Surrogate-model predictions

surrogate r²SCAN+rVV10 run on rhombohedral Bi3Se4(0001)/bcc Ta(110) finished: interface separation energy = 3.35 J/m²
surrogate r²SCAN+rVV10 run on rhombohedral LiPb(11-20)/orthorhombic HfSi(001) finished: interface separation energy = 1.43 J/m²
surrogate r²SCAN+rVV10 run on trigonal Ta2C(01-11)/foordite SnNb2O6(100) (remark: this method failed a lab check: work of separation) finished: interface separation energy = 1.31 J/m²
surrogate r²SCAN+rVV10 run on cubic RuAl(100)/tetragonal InGaAs2(001) [zincblende (100)] (remark: this method failed a lab check: work of separation) finished: interface separation energy = 3.97 J/m²